# Learned estimates of DFT results for real and hypothetical materials

We ran ML-r²SCAN+U on monoclinic LiInSi2O6(110) surface (P21/c) (from the bulk band edges) and found that its ionization potential is 8.11 eV.

We ran ML-r²SCAN+rVV10 on Cmc21 Si2N2O(110) on Pm-3m BaSnO3(100) (remark: this method failed a lab check) and found that its separation work is 2.34 J/m2.

We ran ML-HSE06 on Sr2Ti2Zn9CrN12 (P21/c) and found that its estimated band gap E_g is 2.37 eV.

We ran ML-r2SCAN on Zr4WAg3 (P4/mmm) and found that its estimated band gap E_g is 0.00 eV.

When monoclinic Na6Zr2O7(11-3) surface (P21/c) (from the bulk band edges) is calculated with ML-HSE06, the ionization potential is 5.11 eV.

When amorphous SiO2/HfO2 with an oxide layer of 75% Ta and 25% Nb is calculated with ML-r2SCAN (remark: a learned potential made the glass; this method failed a lab check; the HfO2 is largely crystalline), the change in threshold voltage is -0.207 V.

When vanadium(110) on α-cristobalite-type silica(001) is calculated with ML-r²SCAN+rVV10 with HSE06 band edges, the E_c − E_F at the interface is 2.88 eV.

When Li4TaN3 (Cmmm) is calculated with ML-r2SCAN, the rigidity modulus is 78 GPa.

We ran ML-r²SCAN+rVV10 on monoclinic Mo5O14I2(001) surface (P21) and found that its surface energy per unit area is 0.17 J/m2.

We ran ML-r²SCAN+rVV10 on sodium(110) on tungsten trioxide (−101) (remark: this method failed a lab check) and found that its ideal work of separation (W_sep) is 1.76 J/m2.

We ran an ML model of a dielectric-dependent hybrid + spin-orbit coupling on SrZrO3/PbSnO3 on SrTiO3(001) (remark: this method failed a lab check) and found that its conduction band lineup (PbSnO3 measured from SrZrO3) is -1.77 eV.

We ran ML-HSE06 on a Li dopant on a Mg site (Li_Mg) in orthorhombic MgB50C2 (P222) (remark: further charges may be stable) and found that its (-/0) thermodynamic transition level above the valence band edge is 0.44 eV.

When trigonal LaHfMgScTi (P3m1) is calculated with ML-r2SCAN, the formation energy is 0.08 eV/atom.

We ran ML-r2SCAN on the interface between ZrNi and silicon(110), with segregated Ti and found that its interfacial energy σ is -0.34 J/m2.

We ran ML-r²SCAN+U on orthorhombic Cu2SiAgBiO6 (Pmc21) (remark: without LO-TO splitting) and found that its highest Γ-point phonon frequency is 940 cm-1.

When amorphous Ti0.5Ho0.5O1.27N0.32 on 4H-SiC is calculated with ML-r²SCAN with hybrid band edges (remark: a learned potential made the glass; this method failed a lab check; 4f levels left out), the electron tunneling barrier is -0.47 eV.

When trigonal Sc8Te3Se3S6 (P3m1) is calculated with ML-r²SCAN+rVV10, the formation energy is -1.92 eV/atom.

When rhodium(001) on magnesium aluminate (001) is calculated with ML-r²SCAN+rVV10 with HSE06 band edges, the E_c − E_F at the interface is 3.58 eV.

When triclinic B26H10N4S4 (P-1) is calculated with ML-r²SCAN+rVV10, the effective mass of electrons is 2.9 m0.

When BeGaSiN3 (Cc) is calculated with ML-r2SCAN, the rigidity modulus is 153 GPa.

We ran ML-r2SCAN on crystalline HfTl on a-Al2O3, with 4.5 O/nm² at the interface (remark: a learned potential made the glass) and found that its unrelaxed W_ad is 2.92 J/m2.

When the (210) surface of CuMo2 (Fd-3m) is calculated with ML-r2SCAN, the surface energy per unit area is 2.78 J/m2.

When tetragonal AgCd2AlS4(001) surface (I-42m) (from the bulk band edges) is calculated with ML-HSE06, the ionization potential is 6.16 eV.

We ran ML-r²SCAN with HSE06 band edges on the interface between ZrBi and gallium nitride (000-1) (remark: this method failed a lab check) and found that its E_c − E_F at the interface is 0.24 eV.

We ran ML-r²SCAN+rVV10 on a-Zn19Sn11.1Si9.5O60.3 (remark: a learned potential made the glass) and found that its Young's modulus of elasticity is 97 GPa.

We ran ML-r2SCAN on tetragonal Ca9Sc4Te3N4 (P42/mcm) and found that its bulk elastic modulus is 56 GPa.

We ran ML-r2SCAN on a-Si16.9Sr12.9B9.4O60.8 (remark: a learned potential made the glass) and found that its static k value is 7.27.

When Y5W2Ba12 (Pmn21) is calculated with ML-r²SCAN+U, the bulk elastic modulus is 14.7 GPa.

When a Na dopant on a Ba site (Na_Ba) in orthorhombic Ba2ZnSb2 (Ibam) is calculated with ML-HSE06 (remark: further charges may be stable), the (-/0) thermodynamic transition level above the valence band edge is 0.02 eV.

We ran ML-r2SCAN on a dilute Hf solute in Rh (Fm-3m) and found that its ΔH_sol (elemental solute reference) is -2.62 eV.

We ran ML-r2SCAN on N dissolved in W at 600 K and found that its grain-boundary segregation free energy ΔG_seg is -2.84 eV.

When Ca2YVN4 (Pmn21) is calculated with ML-r2SCAN (remark: without LO-TO splitting), the highest Γ-point phonon frequency is 818 cm-1.